Surrogate-model predictions

Li2ZrF6(10-11)/CdAs2O6(10-11) by ML-predicted r2SCAN+rVV10 → work of separation per unit area 0.98 J/m²
YB4(110)/Mo2GaC(0001) by ML-predicted r2SCAN+rVV10 → work of separation per unit area 4.58 J/m²
I4/mmm TiGa3(001) on P6/mmm LaCu2(0001) by ML-predicted r2SCAN+rVV10 → work of separation per unit area 2.7 J/m²
Mo3Si(110)/Ru(0001) by ML-predicted r2SCAN+rVV10 → work of separation per unit area 4.99 J/m²
β-YF3-type YF3(111) with a Pt(111) overlayer by ML-predicted r2SCAN+rVV10 (remark: this method failed a lab check: a work of adhesion's change between two substrates) → interface separation energy 0.59 J/m²
LuN(100)/CaF2(111) by ML-predicted r2SCAN+rVV10 → work of separation per unit area 0.92 J/m²
triclinic HfZrO4(001) [baddeleyite (001)]/SiO2(001) [P4_12_12] by ML-predicted r2SCAN+rVV10 → work of separation per unit area 3.11 J/m²
Ti3Al(20-21)/RbTmO2(0001) by ML-predicted r2SCAN+rVV10 (remark: this method failed a lab check: work of separation) → work of separation per unit area 0.41 J/m²
Fm-3m Li3Sb(110) on Pm-3m Ca3PN(110) by ML-predicted r2SCAN+rVV10 → work of separation per unit area 0.84 J/m²
PtSe2(0001)/MoSe2(0001) by ML-predicted r2SCAN+rVV10 (remark: this method failed a lab check: work of separation) → work of separation per unit area 0.31 J/m²
TiB2(10-11)/LuIr2(110) by ML-predicted r2SCAN+rVV10 → work of separation per unit area 4.34 J/m²
Al(111)/CsF(110) by ML-predicted r2SCAN+rVV10 (remark: this method failed a lab check: work of separation) → work of separation per unit area 0.64 J/m²
NbO(100)/CdAs2O6(10-12) by ML-predicted r2SCAN+rVV10 (remark: this method failed a lab check: work of separation) → work of separation per unit area 3.42 J/m²
Hf5Ge3(10-10)/ZnGeP2(110) by ML-predicted r2SCAN+rVV10 (remark: this method failed a lab check: work of separation) → work of separation per unit area 2.97 J/m²
Fd-3m LaRh2(111) on P21/m ZrS3(001) by ML-predicted r2SCAN+rVV10 (remark: this method failed a lab check: work of separation) → work of separation per unit area 1.88 J/m²
Ba2BiSbO6(11-20)/tetragonal HfO2(101) by ML-predicted r2SCAN+rVV10 → work of separation per unit area 1.49 J/m²
TaN(10−11) (ε-TaN type) with a Pt(111) overlayer by ML-predicted r2SCAN+rVV10 (remark: this method has passed no lab check, and failed one on pairs that react) → interface separation energy 4 J/m²
pseudobrookite-type Ta3N5(011) with a CuAu(101) overlayer by ML-predicted r2SCAN+rVV10 (remark: this method failed its lab check) → interface separation energy 1.3 J/m²
Cr2AlC(0001)/CaTe(100) by ML-predicted r2SCAN+rVV10 (remark: this method failed a lab check: work of separation) → work of separation per unit area 1.39 J/m²
P63/mmc Ti3AlC2(0001) on R-3c PrAlO3(0001) by ML-predicted r2SCAN+rVV10 (remark: this method failed a lab check: work of separation) → work of separation per unit area 2.1 J/m²
cubic SrZrO3(100)/AuI(001) by ML-predicted r2SCAN+rVV10 → work of separation per unit area 0.42 J/m²
Im-3m Cr(110) on P6/mmm LaGa2(10-11) by ML-predicted r2SCAN+rVV10 → work of separation per unit area 2.66 J/m²
Au(111)/TiRe(100) by ML-predicted r2SCAN+rVV10 → work of separation per unit area 3.88 J/m²
TaNi3(001)/Sc2Se3(001) by ML-predicted r2SCAN+rVV10 (remark: this method failed a lab check: work of separation) → work of separation per unit area 1.59 J/m²